monoclinic Mg<sub>2</sub>SrZn<sub>3</sub> (space group C2/c) / ML-DFT (r2SCAN) / elastic constant (C13) 26 GPa
rhombohedral AcO<sub>6</sub>RhSr<sub>3</sub> (space group R-3c), for T = 300 K / ML-DFT (r2SCAN) / median free path (heat carriers) 20.5 nm